Machine-learning estimates for materials that may not exist (not first-principles results)

## HfMgO3 [R-3], Al replacing Hf (AlHf)
an ML model of the study of a defect (r²SCAN, against HSE06's band edges) results
remark: further charges may be stable
ΔH_f of the defect at E_F = E_VBM + E_g/2 in its most favorable growth limit: 0.42 eV